A fitted model's guesses for known or invented materials

Calculations on ErLiTe$_2$ in R$\bar{3}$m with ML-r²SCAN yield a zero point energy of 21.5 meV/atom.
With ML-r²SCAN, we obtain for Mn$_2$Zn in P6$_3$/mmc a zero point energy of 29.8 meV/atom.
With ML-r²SCAN, we obtain for Bi$_3$GaVLaO$_{10}$ in C2/m a zero point energy of 57.6 meV/atom.
Calculations on PtAl2 in Fm-3m with ML-r²SCAN yield a zero point energy of 39.6 meV/atom.
Calculations on K$_3$O$_4$ in P6$_3$/m with ML-r²SCAN yield a zero point energy of 45.3 meV/atom.
Calculations on Sr3AlAs3 in Pnma with ML-r²SCAN yield a zero point energy of 26.9 meV/atom.
With ML-r²SCAN, we obtain for Hf$_9$S$_2$ in I4$_1$/amd a zero point energy of 27.1 meV/atom.
Calculations on TlH2PO3 in Pna21 with ML-r²SCAN yield a zero point energy of 132 meV/atom.
With ML-r²SCAN+rVV10, we obtain for NdRbSe$_2$ in R$\bar{3}$m a zero point energy of 20.3 meV/atom.
With ML-r²SCAN, we obtain for Zn$_5$Ta in Cmmm a zero point energy of 27.0 meV/atom.
Calculations on Ac$_3$NS$_3$ in Pnma with ML-r²SCAN yield a zero point energy of 33.4 meV/atom.
With ML-r²SCAN+U, we obtain for SrZnF$_5$ in C2/c a zero point energy of 41.7 meV/atom.
Calculations on HgNi2O3 in Fdd2 with ML-r²SCAN yield a zero point energy of 55.8 meV/atom.
With ML-r²SCAN, we obtain for Li$_3$GaN$_2$ (lithium gallium nitride) in P2$_1$/c a zero point energy of 77 meV/atom.
With ML-r²SCAN, we obtain for Ir3Sn in Pm-3n a zero point energy of 25.2 meV/atom.
With ML-r²SCAN+rVV10, we obtain for CrAs$_2$S$_6$ in R3 a zero point energy of 41.0 meV/atom.